At the ML-HSE06 level, CaGa5Ag2SbS11 (P1) shows an estimated band-gap energy of 2.98 eV.

According to ML-r2SCAN+rVV10 with HSE06 band edges, the InTaO4(010)–Sb(0001) interface has an n-type SBH of 2.26 eV.

According to ML-r2SCAN, BaMg3Cu2 (P6/mmm, No. 191) has a ΔE_f of 0.00 eV per atom.

At the ML-r2SCAN+rVV10 with HSE06 band edges level, tetragonal Bi2O2Se(103)/tetragonal BiOCl(001) shows a band offset VBM(Bi2O2Se) − VBM(BiOCl) of 2.73 eV.

At the ML-r2SCAN+rVV10 level, the cubic Sr3SnO(100)/hexagonal AlN(10-10) interface (remark: this method failed a lab check) shows a W_sep of 1.65 J/m².

According to ML-r2SCAN, quasi-harmonic to first order, ZrFe5B2 (Immm) has a direction-averaged linear expansion coefficient α_L(300 K) computed with the r2SCAN functional of 8.0 ppm/K.

According to ML-r2SCAN+rVV10 with HSE06 band edges, hexagonal Ti(10-10) on a rhombohedral RbDyS2(10-14) substrate (remark: this method failed a lab check; 4f levels left out) has an n-type SBH of 0.38 eV.

At the ML-r2SCAN+rVV10 level, amorphous Mo74Al14Si7Zr5 oxynitride with 53% N (remark: a learned potential made the glass) shows a formation energy per atom (E_form) of -1.60 eV per atom.